# Machine-learning estimates for materials that may not exist

compound, symmetry, theory, effective mass of a hole (m*h) [m_0]
monoclinic TiKRbO3, "C2/c, no. 15", ML-DFT-r2SCAN, 3.4